Surrogate-model predictions

[surrogate HSE06] cubic Y2O3 (Ia-3), Li substituting for Y beside As substituting for O (remark: shallow levels aren't counted): ε(0/-1) measured down from the conduction band edge = 2.84 eV
[ML-HSE06] silicon, complex of a cobalt interstitial and a lithium interstitial (remark: shallow levels aren't counted): CBM-referenced depth of ε(+2/+1) = 0.46 eV
[surrogate HSE06] β-Ga2O3, single Be atom replacing Ga and one Cu atom in place of a host Ga atom on neighbouring sites (remark: shallow levels aren't counted): transition level below conduction band (0/-1) = 2.71 eV
[estimated HSE06] monoclinic zirconia (P2_1/c, monoclinic), complex formed by C on the O site and a vanadium interstitial defect (remark: shallow levels aren't counted): transition level ε(0/-) measured down from the CBM = 1.43 eV